trigonal Ba2Y2Zn2InRh (space group #164) was studied in ML-DFT-r2SCAN, where its modulus of rigidity equals 17 GPa.
Within ML-DFT-r2SCAN, monoclinic Y3Hf3Al (space group #12) is found to have a modulus of rigidity of 36 GPa.